Rough figures, taken from calculations and perturbed at random

baddeleyite-type HfO2, strontium–sulfur defect pair (Sr_Hf–S_O); approximate HSE06; E_bind (isolated defects minus complex) for S_O^{••••} + Sr_Hf′′ → (S_O–Sr_Hf)^{••} 2.77 eV